Surrogate-model predictions for materials that may not exist.

According to ML-r2SCAN+rVV10, Sn(100) deposited on rutile-type OsO2(101) (remark: this method failed a lab check) has a separation work of 1.47 J/m2.
According to ML-hybrid DFT (HSE06), Ga2As2Te5 (space group P3) has a predicted electronic band gap of 0.66 eV.